| formula | space group | theory | formation enthalpy [eV atom⁻¹] |
|---|---|---|---|
| lanthanum palladium gallium germanide (LaPdGaGe₂) | P4/nmm | ML-DFT-r2SCAN | -0.75 |